Properties predicted by machine learning for known or invented materials

orthorhombic VLi3O4 (Pmn21) by ML-DFT (r2SCAN) → electronic permittivity 3.07
monoclinic TiAg2K2Se4 (C2/c) by ML-DFT (r2SCAN) → electronic permittivity by r2SCAN 5.40